Read every value below as a machine-learned estimate of what the stated method would give, not as a calculation or measurement. Some random noise has been added.

Checked the ML-r2SCAN segregation energy (energy change on moving the dopant from inside the semiconductor to its most stable interface site) for the TaV2/Si(110) heterointerface hosting an extra Mn atom between lattice sites (remark: an idealized interface) and got -3.85 eV.
The ML-r2SCAN number for the interfacial segregation energy (energy at the preferred interface site, taking the semiconductor interior as zero) of an interstitial Li atom sitting between the ZrNi3 (relaxed from COD 1523228) film and the Si(001) surface (remark: an idealized interface) is about -0.84 eV.
ML-r2SCAN puts the segregation energy for the B interstitial placed at the LaNi3-on-Si(111) interface (remark: an idealized interface) at -4.0 eV.
For an interstitial vanadium atom at the interface of Si(001) with an overlayer of Ni (remark: an idealized interface), ML-r2SCAN gives the segregation energy per atom (most stable interface position minus a position inside the semiconductor) as about -2.57 eV.
Checked the ML-r2SCAN dopant segregation energy (best interface site relative to the semiconductor interior, negative if the interface is preferred) for one Cu atom in an interstitial position placed at the NiGe (MnP type)-on-Ge(001) interface (remark: an idealized interface) and got -1.33 eV.
Within ML-r2SCAN, the segregation energy (negative when the best interface site is more stable than a site inside the semiconductor) for a substitutional Ga atom at the plane of contact between La and Ge(111) (remark: an idealized interface) comes to -1.47 eV.
Question: For a single Ta interstitial at the buried interface of Yb-covered SiGe(110) (remark: an idealized interface), what is the segregation energy (final minus initial energy as the dopant leaves the semiconductor interior for the best interface site) in ML-r2SCAN? Answer: -2.17 eV.
With exchange and correlation described by ML-r2SCAN, the dopant segregation energy (best interface site relative to the semiconductor interior, negative if the interface is preferred) for an interstitial Cu atom at the interface of Ge(111) with an overlayer of Sr (fcc) (remark: an idealized interface) is -1.9 eV.
If ML-r2SCAN is used for interstitial Pt placed at the Lu5Si3 (relaxed from COD 7222809)-on-Ge(001) interface (remark: an idealized interface), the resulting bulk-to-interface transfer energy (dopant energy at the best interface site minus that in the semiconductor) is -3.45 eV.
The table lists the ML-r2SCAN dopant segregation energy (positive if the dopant prefers the semiconductor interior to every interface site) for Sn substituting for Ge at the buried interface of Mo3Si-covered Ge(001) (remark: an idealized interface) as -0.2 eV.
The table lists the ML-r2SCAN interface segregation energy (lowest-energy interface site minus semiconductor bulk site) for one C atom in an interstitial position at the buried interface of ZrNi3-covered Si(001) (remark: an idealized interface) as -2.23 eV.
This section concerns an extra Fe atom between lattice sites at an interface site in the ZrGe/Ge(110) stack (remark: an idealized interface), whose interfacial segregation energy (energy at the preferred interface site, taking the semiconductor interior as zero) in ML-r2SCAN is -2.8 eV.
If you need the best-site segregation energy for the P_Ge substitutional defect placed at the Os (hcp)-on-Ge(001) interface (remark: an idealized interface), ML-r2SCAN gives -1.5 eV.
Density functional theory with ML-r2SCAN puts the bulk-to-interface transfer energy (dopant energy at the best interface site minus that in the semiconductor) for one B atom in an interstitial position where LaCu2 meets Si(001) (remark: an idealized interface) at -4.2 eV.
The segregation energy (minimum dopant energy over interface sites minus its energy within the semiconductor) that ML-r2SCAN assigns to S at a site normally held by Si sitting between the Sc film and the SiGe(110) surface (remark: an idealized interface) is about -3.9 eV.
Checked the ML-r2SCAN interface segregation energy (referenced to the dopant inside the semiconductor, negative if the best interface site attracts it) for the Ti3Rh5/SiGe(110) heterointerface hosting a single F interstitial (remark: an idealized interface) and got -1.0 eV.
Q: What is the ML-r2SCAN bulk-to-interface segregation energy for Sb occupying one Si site sitting between the Mo3Ge film and the Si(110) surface (remark: an idealized interface)? A: -0.41 eV.
Entry for the Sb-on-Si substitution at the junction of YRh2 and Si(001) (remark: an idealized interface): ML-r2SCAN segregation energy (minimum dopant energy over interface sites minus its energy within the semiconductor) = about -0.6 eV.
